Within ML-DFT-r2SCAN, a CrTl gate on amorphous HfO$_{2}$ (remark: a learned potential made the glass; this method failed a lab check) is found to have an effective gate work function φ$_{m}$,eff of 3.9 eV.